{"compound": "(211)-oriented tetragonal ScMgAl2 surface", "space_group": "P4/mmm", "method": "ML-r2SCAN", "surface energy per unit area [J/m2]": 1.4}
{"compound": "(10-12)-oriented rhombohedral Ta6Al7 surface", "space_group": "R-3m", "method": "ML-r2SCAN", "surface energy per unit area [J/m2]": 2.2}
{"compound": "LiZn6Au", "space_group": "P4/mmm", "system": "(112) surface", "method": "ML-r2SCAN", "surface energy per unit area [J/m2]": 0.8}
{"compound": "(01-15)-oriented rhombohedral GeTe surface", "space_group": "R3m", "method": "ML-r2SCAN", "surface energy per unit area [J/m2]": 0.3}
{"compound": "Ag2CuInTe4", "space_group": "I-42m", "system": "(102) surface", "method": "ML-r2SCAN", "surface energy per unit area [J/m2]": 0.3}
{"compound": "(100)-oriented cubic LiAc3Nb2Se4O3 surface", "space_group": "Fm-3m", "method": "ML-r2SCAN+rVV10", "surface energy per unit area [J/m2]": 0.9}
{"compound": "(103)-oriented tetragonal Ti2NiPd9 surface", "space_group": "P4/mmm", "method": "ML-r2SCAN", "surface energy per unit area [J/m2]": 1.8}
{"compound": "(100)-oriented orthorhombic BaMgPd surface", "space_group": "Pnma", "method": "ML-r2SCAN", "surface energy per unit area [J/m2]": 0.6}
{"compound": "(110)-oriented tetragonal Co4B2H surface", "space_group": "I-42m", "method": "ML-r2SCAN", "surface energy per unit area [J/m2]": 2.2}
{"compound": "(101)-oriented tetragonal Ta2Co2MnGe surface", "space_group": "P-4m2", "method": "ML-r2SCAN", "surface energy per unit area [J/m2]": 2.6}
{"compound": "(010)-oriented orthorhombic CaLaGa3 surface", "space_group": "Cmcm", "method": "ML-r2SCAN", "surface energy per unit area [J/m2]": 0.6}
{"compound": "(111)-oriented tetragonal SrIr4Ge4 surface", "space_group": "P4/mmm", "method": "ML-r2SCAN", "surface energy per unit area [J/m2]": 1.2}